Estimated by a model fitted to DFT

I4/mcm CuAl2(101) on P4/nmm LaCuOS(102) was studied in ML-predicted r2SCAN+rVV10 (remark: this method failed a lab check: work of separation), where its W_sep equals 1.2 J/m².

a film of tetragonal TiAl(001) on rutile IrO2(101) was studied in ML-predicted r2SCAN+rVV10, where its W_sep equals 7.1 J/m².